Estimates from a network trained on simulations for known or invented materials (not first-principles results):

| Formula | Space group | System | Theory | Remark | Result |
|---|---|---|---|---|---|
| (120) La2CuAu3 surface | Pmm2 | - | ML-r²SCAN | - | work function 3.17 eV |
| amorphous Al54Ge31Ta15 oxide | - | - | ML-r²SCAN | a learned potential made the glass | ΔE_form -2.76 eV atom⁻¹ |
| Heusler ScPt2Sn | - | - | ML-r²SCAN | - | free-carrier plasma frequency 5.85 eV |
| europium disilicide/c-BN(001) metal-semiconductor junction | - | - | ML-r²SCAN | - | interfacial energy 3.30 J m⁻² |
| Rb2CeNpO6 | Fm-3m | calculated at 300 K | ML-r²SCAN | - | κ_lat without phonon-isotope scattering 5.8 W/mK |
| double-layer HfNbS4 | - | - | ML-r²SCAN+rVV10 | this method failed a lab check | interlayer separation energy 0.325 J m⁻² |
| (211) Pd2InSn2 surface | P4/mbm | - | ML-r²SCAN | - | surface energy per unit area 0.67 J m⁻² |
| YHfMg5Au2 | I4/mmm | - | ML-r²SCAN | - | electrical resistivity at 300 K 27.5 μΩ·cm |
| Mo2C on InP(110) | - | - | ML-r²SCAN | - | interfacial energy 1.45 J m⁻² |
| amorphous zirconium yttrium aluminum oxide (Zr0.77Y0.15Al0.08O1.885) | - | - | ML-r²SCAN with HSE06's shift | a learned potential made the glass; this method failed a lab check | predicted optical band gap (Tauc) 5.18 eV |
| spinel MgSc2S4 | - | - | ML-r²SCAN and PBEsol+U | - | optical dielectric constant 6.18 |
| zinc telluride/InGaP (In content 37.5%) heterostructure, (001) orientation, at the in-plane lattice constant of CdTe | - | - | ML-HSE06+SOC | this method failed a lab check | valence band offset E_v(ZnTe) − E_v(In0.375Ga0.625P) -0.16 eV |